## YMg14Mn in Amm2
ML-r2SCAN meta-GGA results
Fermi-level density of states: 0.447 per eV per atom

## CsCdCrCl6 in P312
ML-HSE06 hybrid DFT results
refr. index: 1.667

## RbCs3Br4 in Pmna
ML-r²SCAN+rVV10 results
atomic volume: 44.0 Å^3/atom

## Nb2Co2InSb in I-42d
ML-r2SCAN meta-GGA results
magnitude of the hydrostatic piezoelectric coefficient d_h: 0.00 pC/N